Machine-learning estimates, not calculations

ML-predicted HSE06 hybrid DFT run on monoclinic HfO2 (P21/c), S on O's site next to interstitial Ni finished: pair binding energy (positive means attraction) for neutral defects = 0.65 eV